Estimates for ideal, clean interfaces

At the ML-predicted r2SCAN+rVV10 level, Pm-3m RuAl(100) on F-43m CdSe(100) (remark: this method failed a lab check: work of separation) shows a work of separation of 2.78 J/m².

According to ML-predicted r2SCAN+rVV10, an aluminum(111) coating on sodium chloride (110) (remark: this method failed a lab check: a work of adhesion's change between two substrates) has a work of separation of 0.35 J/m².

According to ML-predicted r2SCAN+rVV10, vanadium aluminum carbide (0001)/Ta5N6(0001) has a work of separation of 2.76 J/m².

At the ML-predicted r2SCAN+rVV10 level, Zr5Te6(10-11)/gold(110) shows a work of separation of 1.6 J/m².

At the ML-predicted r2SCAN+rVV10 level, P-3m1 Ta2C(01-11) on I4/mcm Pt3Ge(112) shows a work of separation of 4.21 J/m².

According to ML-predicted r2SCAN+rVV10, niobium(110)/Cr5B3(001) has a work of separation of 5.34 J/m².

According to ML-predicted r2SCAN+rVV10, LaCuO3(01-12)/NbIr3(100) has a work of separation of 5.72 J/m².

According to ML-predicted r2SCAN+rVV10, YAg(111)/divanadium carbide (010) has a work of separation of 3.11 J/m².

At the ML-predicted r2SCAN+rVV10 level, HoHg(111)/tin sesquisulfide (001) (remark: this method failed a lab check: work of separation) shows a work of separation of 2.99 J/m².

At the ML-predicted r2SCAN+rVV10 level, niobium arsenide (001)/tantalum disilicide (0001) shows a work of separation of 4.97 J/m².

According to ML-predicted r2SCAN+rVV10, Fm-3m DyH2(111) on P41212 SiO2(101) (remark: this method failed a lab check: work of separation) has a work of separation of 2.45 J/m².

At the ML-predicted r2SCAN+rVV10 level, lutetium(0001)/HfSiS(001) shows a work of separation of 2.09 J/m².

At the ML-predicted r2SCAN+rVV10 level, Fd-3m LaMg2(111) on 4H SiC(0001)A (remark: this method failed a lab check: work of separation) shows a work of separation of 4.41 J/m².

According to ML-predicted r2SCAN+rVV10, P4/mmm NbIr(101) on I41/a CaZnF4(101) (remark: this method failed a lab check: work of separation) has a work of separation of 1.84 J/m².

According to ML-predicted r2SCAN+rVV10, Im-3m W(110) on Pbcn CaNb2O6(100) (remark: this method failed a lab check: work of separation) has a work of separation of 0.44 J/m².

According to ML-predicted r2SCAN+rVV10, Pt2Ge3(100)/silicon carbide (111)B [F-43m] (remark: this method failed a lab check: work of separation) has a work of separation of 3.18 J/m².